The numbers that follow are not calculations or measurements: all are machine-learned estimates of what the specified method would give. Some random noise has been added.

Note on a substitutional Se atom sitting between the TaB2 (AlB2 type) film and the Si(110) surface (remark: an idealized interface): energy of segregation (dopant at the optimal interface site minus dopant in the semiconductor) with ML-predicted r2SCAN is about -3.4 eV.
Entry for Be occupying one Ge site where GdSi meets Ge(001) (remark: an idealized interface): ML-predicted r2SCAN bulk-to-interface segregation energy = -1.1 eV.
Entry for the Na interstitial at the buried interface of Pb-covered Si(110) (remark: an idealized interface): ML-predicted r2SCAN segregation energy (best interface site versus semiconductor bulk, negative values favour pile-up) = -1.6 eV.
Within the ML-predicted r2SCAN approximation, the dopant segregation energy for Co at an interstitial site at the interface that Ge(001) forms with NiGe (MnP type) (remark: an idealized interface) takes the value -1.8 eV.
For the segregation energy (energy change on moving the dopant from inside the semiconductor to its most stable interface site) for an interface between Tm (hcp) and SiGe(110) containing substitutional Bi on the Si site (remark: an idealized interface), the ML-predicted r2SCAN value is about -2.1 eV.
Entry for one P atom in place of a host Ge atom at the plane of contact between NiSi2 and Ge(001) (remark: an idealized interface): ML-predicted r2SCAN energy of segregation (dopant at the optimal interface site minus dopant in the semiconductor) = -1.2 eV.
Within ML-predicted r2SCAN, the energy of segregation (dopant at the optimal interface site minus dopant in the semiconductor) for Pt2Si on Si(111) with interstitial N at the interface (remark: an idealized interface) comes to -0.5 eV.
ML-predicted r2SCAN | substitutional Be on the Ge site at the plane of contact between Zr5Ge3 (Mn5Si3 type) and Ge(110) (remark: an idealized interface) | segregation energy (best interface site versus semiconductor bulk, negative values favour pile-up) | -0.7 eV
With exchange and correlation described by ML-predicted r2SCAN, the interface segregation energy for B on a host lattice site in the interfacial region of TiNi2Ga/Si(001) (remark: an idealized interface) is about -1.2 eV.
The energy of segregation (dopant at the optimal interface site minus dopant in the semiconductor) for the Cu_i defect at the Si(001) face beneath a layer of Pt2Ge (Fe2P type) (remark: an idealized interface), according to ML-predicted r2SCAN, is -1.97 eV.
For the bulk-to-interface transfer energy (dopant energy at the best interface site minus that in the semiconductor) of the Rh (fcc)/Ge(110) interface with N on the Ge sublattice (remark: an idealized interface), ML-predicted r2SCAN yields about -1.52 eV.
According to ML-predicted r2SCAN, the segregation energy (negative when the best interface site is more stable than a site inside the semiconductor) for the Zn-on-Si substitution in the interfacial region of Ta2Ni/Si(111) (remark: an idealized interface) equals about -1.84 eV.
At the ML-predicted r2SCAN level, the interfacial dopant segregation energy for the S interstitial in the interfacial region of Sr/Si(001) (remark: an idealized interface) is about -5.9 eV.
Our ML-predicted r2SCAN estimate of the best-site segregation energy (interface minus semiconductor interior) for an interface between ScGe and SiGe(110) containing the H interstitial (remark: an idealized interface) is -1.68 eV.
The ML-predicted r2SCAN energy of segregation (dopant at the optimal interface site minus dopant in the semiconductor) for Zn substituting for Si at an interface site in the CuZn (relaxed from COD 9008814)/Si(111) stack (remark: an idealized interface) is -2.0 eV.
The ML-predicted r2SCAN data give the energy of segregation (dopant at the optimal interface site minus dopant in the semiconductor) for the NbN (rock salt)/Si(001) interface with Zn substituting for Si (remark: an idealized interface) as about -1.78 eV.
For substitutional Zn at the junction of Ta5B6 and Si(110) (remark: an idealized interface), the ML-predicted r2SCAN bulk-to-interface segregation energy is about -1.8 eV.
